Formula & Symmetry & Theory & Remark & Estimated band gap [eV] \\
\hline
monoclinic calcium zinc arsenide (Ca5Zn7As8) & No. 11 & ML-HSE06 & - & 1.1 \\
Cs2KCrH6 & Cmm2 & ML-HSE06 & - & 4.4 \\
tetragonal copper indium magnesium telluride (Cu7In8MgTe16) & No. 82 & ML-HSEsol & - & 0.0 \\
trigonal iron gold zirconium sulfide (FeAu2ZrS4) & No. 164 & ML-HSE06 & - & 0.8 \\
orthorhombic strontium hafnium hydride (Sr2HfH8) & No. 44 & ML-HSE06 & - & 3.3 \\
Na3Cr(AsO3)(PO4) & P21/m & ML-HSE06 & - & 4.8 \\
Ca2Zr7O16 & P-31c & ML-HSE06 & - & 5.3 \\
tetragonal rubidium magnesium zinc fluoride (RbMg4ZnF13) & No. 111 & ML-HSE06 & - & 0.4 \\
FrClO4 & P4/nbm & ML-HSE06 & - & 7.3 \\
orthorhombic Cl7 H2 Hg1 Mg3 N7 & No. 51 & ML-HSE06 & - & 4.6 \\
tetragonal silver beryllium selenide (Ag2Be2Se3) & No. 119 & ML-HSE06 & - & 1.9 \\
Rb2NaDyH6 & Fm-3m & ML-HSE06 & 4f levels left out & 4.0 \\